Rough figures, taken from calculations and perturbed at random

| Formula | Space group | Case | Theory | Acceptor ionization energy (0/-1) [eV] |
|---|---|---|---|---|
| Hf1 O2 | Pca2<sub>1</sub> | aluminum–silicon defect pair (AlHf–SiHf) | approximate hybrid DFT (HSE06) | 1.41 |